Approximate values from a learned model for possibly hypothetical materials (not simulated directly):

ML-r2SCAN run on trigonal AgIn₃La₂Nb₆Pt [#164] finished: maximum Drude plasma frequency = 3.21 eV
ML-r2SCAN run on tetragonal In₃Ir₁₅Nb₈Ti₄ [#131] finished: maximum Drude plasma frequency = 4.73 eV
ML-r2SCAN run on rhombohedral Pt₂RuSc₄ [#166] finished: maximum Drude plasma frequency = 3.96 eV
ML-r2SCAN+rVV10 run on monoclinic Se₃Si₂SnY₆ [#12] finished: maximum Drude plasma frequency = 2.34 eV
ML-r2SCAN run on rhombohedral Ba₁₂Fe₆Pt [#148] finished: maximum Drude plasma frequency = 1.22 eV
ML-r2SCAN run on triclinic NbNi₆Sb₃Sn₂Te₄ [#1] finished: maximum Drude plasma frequency = 3.03 eV
ML-r2SCAN run on orthorhombic Au₅In₃La₂ [#72] finished: maximum Drude plasma frequency = 3.83 eV
ML-r2SCAN run on rhombohedral C₉N₃Ti₈W₈ [#166] finished: maximum Drude plasma frequency = 3.93 eV
ML-r2SCAN run on La2CS [R-3m] finished: maximum Drude plasma frequency = 0.53 eV
ML-r2SCAN run on orthorhombic CsO₆Rh₃ [#44] finished: maximum Drude plasma frequency = 1.97 eV
ML-r2SCAN run on Al3VZn4Ga18Fe2 [R-3m] finished: maximum Drude plasma frequency = 3.76 eV
ML-r2SCAN run on tetragonal Mo₄NiP [#124] finished: maximum Drude plasma frequency = 4.04 eV
ML-r2SCAN run on La3Pd2Al4 [C2/m] finished: maximum Drude plasma frequency = 2.95 eV
ML-r2SCAN+rVV10 run on monoclinic Co₃IrSe₈ [#12] finished: maximum Drude plasma frequency = 4.32 eV
ML-r2SCAN run on tetragonal Ga₂HfNi₃ [#123] finished: maximum Drude plasma frequency = 5.56 eV
ML-r2SCAN run on tetragonal Au₂Cd₄N [#139] finished: maximum Drude plasma frequency = 5.68 eV
ML-r2SCAN+rVV10 run on hexagonal In₃SeTe₂ [#194] finished: maximum Drude plasma frequency = 4.70 eV
ML-r2SCAN run on tetragonal CoRu₂Sc₃ [#123] finished: maximum Drude plasma frequency = 5.11 eV
ML-r2SCAN run on Ga2CuAu [Pmma] finished: maximum Drude plasma frequency = 7.51 eV
ML-r2SCAN run on monoclinic Ba₂₄La₃PSc₆ [#12] finished: maximum Drude plasma frequency = 1.03 eV
ML-r2SCAN run on tetragonal Al₄InLa₅ [#123] finished: maximum Drude plasma frequency = 3.11 eV
ML-r2SCAN run on Tc3Pt2Au [P4/mmm] finished: maximum Drude plasma frequency = 6.13 eV
ML-r2SCAN run on hexagonal Ag₂CaO₃SeV [#187] finished: maximum Drude plasma frequency = 2.04 eV
ML-r2SCAN run on tetragonal AlNSc₂V [#123] finished: maximum Drude plasma frequency = 2.74 eV
ML-r2SCAN run on orthorhombic Si₂Te₂Ti₅ [#64] finished: maximum Drude plasma frequency = 1.40 eV
ML-r2SCAN run on tetragonal Ge₃Ir₄RhY₂ [#115] finished: maximum Drude plasma frequency = 3.04 eV
ML-r2SCAN run on hexagonal Au₃LaY₂ [#189] finished: maximum Drude plasma frequency = 3.58 eV
ML-r2SCAN run on orthorhombic MgNi₂Sc₂ [#71] finished: maximum Drude plasma frequency = 4.85 eV
ML-r2SCAN+rVV10 run on Fr2KAg2Br7 [I4/mmm] finished: maximum Drude plasma frequency = 2.75 eV
ML-r2SCAN run on hexagonal Fe₂Mn₅ [#194] finished: maximum Drude plasma frequency = 2.26 eV
ML-r2SCAN run on Sr2Ir4Ga3Sn [P-4m2] finished: maximum Drude plasma frequency = 4.23 eV
ML-r2SCAN run on rhombohedral AlAu₄Co₂Sr [#166] finished: maximum Drude plasma frequency = 4.40 eV